A fitted model's guesses for materials that may not exist (not calculations).

PrCoCu5 (P4/mmm) / ML-r2SCAN / r2SCAN plasma frequency 3.2 eV
orthorhombic Hf2ZrIn3 (Cmmm) / ML-r2SCAN / free-carrier plasma frequency 4.7 eV
orthorhombic Ni4Pd2Zr (Cmmm) / ML-r2SCAN / free-carrier plasma frequency 4.1 eV
hexagonal Y14Be7Si29Os21Pd3 (P6/mmm) / ML-r2SCAN / free-carrier plasma frequency 2.3 eV
tetragonal PrCu2Si2 (I4/mmm) / ML-r2SCAN / free-carrier plasma frequency 5.1 eV
monoclinic Ni3MgGa7 (C2/m) / ML-r2SCAN / free-carrier plasma frequency 4.6 eV
hexagonal Zn3RhPt2In3 (P-62m) / ML-r2SCAN / free-carrier plasma frequency 5.4 eV
triclinic LaFe3 (P1) / ML-r2SCAN / free-carrier plasma frequency 1.7 eV
Rh5GeTe (P4/mmm) / ML-r2SCAN / free-carrier plasma frequency 4.0 eV
monoclinic Ti4Zn2O (C2/m) / ML-r2SCAN / free-carrier plasma frequency 2.9 eV
orthorhombic Sc3Al12Fe4Sn8As9 (Fmmm) / ML-r2SCAN / free-carrier plasma frequency 1.7 eV
Ca2BeRuO6 (Cmc21) / ML-r2SCAN+U / free-carrier plasma frequency 0.7 eV
orthorhombic LaRh5As3 (Cmcm) / ML-r2SCAN / r2SCAN plasma frequency 2.2 eV
tetragonal CaCo4Si6 (I-42m) / ML-r2SCAN / free-carrier plasma frequency 2.7 eV
Pt6GaSb5 (P2/m) / ML-r2SCAN / free-carrier plasma frequency 5.5 eV
Hf3ZrZn2 (P4/mmm) / ML-r2SCAN / free-carrier plasma frequency 3.2 eV
HfCo5Au6 (Immm) / ML-r2SCAN / free-carrier plasma frequency 3.7 eV
rhombohedral CaZrSb2 (R-3m) / ML-r2SCAN / free-carrier plasma frequency 2.6 eV
Cu3F2Ga (Cmmm) / ML-r2SCAN / free-carrier plasma frequency 4.4 eV
monoclinic PtAuSn6 (C2/m) / ML-r2SCAN / free-carrier plasma frequency 4.5 eV
tetragonal Y2Ni9Ge (P4/mmm) / ML-r2SCAN / free-carrier plasma frequency 2.6 eV
monoclinic SrMgBi2 (P21/m) / ML-r2SCAN / free-carrier plasma frequency 3.5 eV
trigonal Hf2Mg4Te2Pd13 (P3m1) / ML-r2SCAN / free-carrier plasma frequency 2.8 eV
orthorhombic Ti3Fe4Si4 (Immm) / ML-r2SCAN / free-carrier plasma frequency 2.2 eV